A fitted model's guesses for materials that may not exist (not first-principles results).

ML-r²SCAN with HSE06's shift gives amorphous Ge42Si27Te16Se15 (remark: a learned potential made the glass; this method failed a lab check) an estimated optical band gap Eg from the Tauc plot of 0.70 eV.